Formula & Method & Remark & ε(0) \\
\hline
amorphous B60Y22Sb18 oxide & ML-r2SCAN & a learned potential made the glass & 9.1 \\
a-HfO$_2$–PbO (88 mol% HfO$_2$, 12 mol% PbO) & ML-r2SCAN & a learned potential made the glass & 19.9 \\